Predictions of a model fitted to DFT (not simulated directly).

Within an ML model of a dielectric-dependent hybrid + spin-orbit coupling, the NaTaO$_3$/NaSbO$_3$ heterojunction grown on BiSc$_{0.5}$In$_{0.5}$O$_3$(001) (remark: this method failed a lab check) is found to have a hole barrier from NaTaO$_3$ into NaSbO$_3$ of 0.39 eV.
NaNbO3/AgTaO3 on SrTiO3(001) was studied in an ML model of a dielectric-dependent hybrid + spin-orbit coupling (remark: this method failed a lab check), where its hole barrier from NaNbO$_3$ into AgTaO$_3$ equals -0.70 eV.
Within an ML model of a dielectric-dependent hybrid + spin-orbit coupling, the SrTiO$_3$/AgTa$_{0.75}$Sb$_{0.25}$O$_3$ heterojunction grown on Ca$_{0.5}$Pb$_{0.5}$Zr$_{0.5}$Hf$_{0.5}$O$_3$(001) (remark: this method failed a lab check) is found to have a hole barrier from SrTiO$_3$ into AgTa$_{0.75}$Sb$_{0.25}$O$_3$ of 0.04 eV.
the Ba$_{0.5}$Sr$_{0.5}$ZrO$_3$/PbHfO$_3$ heterojunction grown on PbSnO$_3$(001) was studied in an ML model of a dielectric-dependent hybrid + spin-orbit coupling (remark: this method failed a lab check), where its hole barrier from Ba$_{0.5}$Sr$_{0.5}$ZrO$_3$ into PbHfO$_3$ equals -1.25 eV.
Within an ML model of a dielectric-dependent hybrid + spin-orbit coupling, β-AlGaO3/β-Al0.5In0.25Ga1.25O3 on β-Al0.25Ga1.75O3(010) (remark: this method failed a lab check) is found to have a hole barrier from β-AlGaO$_3$ into β-Al$_{0.5}$In$_{0.25}$Ga$_{1.25}$O$_3$ of -0.11 eV.
Within an ML model of a dielectric-dependent hybrid + spin-orbit coupling, the SrSn$_{0.25}$Ti$_{0.75}$O$_3$/Y$_{0.5}$Bi$_{0.5}$Sc$_{0.25}$In$_{0.75}$O$_3$ heterojunction grown on BaTiO$_3$(001) (remark: this method failed a lab check) is found to have a hole barrier from SrSn$_{0.25}$Ti$_{0.75}$O$_3$ into Y$_{0.5}$Bi$_{0.5}$Sc$_{0.25}$In$_{0.75}$O$_3$ of -0.88 eV.
PbHfO3/AgNbO3 on Ba0.5Pb0.5SnO3(001) was studied in an ML model of a dielectric-dependent hybrid + spin-orbit coupling (remark: this method failed a lab check), where its hole barrier from PbHfO$_3$ into AgNbO$_3$ equals 0.03 eV.
Within an ML model of a dielectric-dependent hybrid + spin-orbit coupling, the BaTiO$_3$/BiAlO$_3$ heterojunction grown on LSAT(001) (remark: this method failed a lab check) is found to have a hole barrier from BaTiO$_3$ into BiAlO$_3$ of -0.31 eV.